{"formula": "hexagonal BeNiP2Pt3", "sg": "P-6", "xc": "ML-r²SCAN", "modulus of hydrostatic compression [GPa]": 191}